Task: estimate the ML-r2SCAN result for AgAl(TeO4)2 (space group P-3).
Answer: electron effective mass 0.44 m_e